{"formula": "Ti6Cu9IrPd2", "sg": "R-3m", "xc": "ML-DFT-r2SCAN", "bulk elastic modulus [GPa]": 164}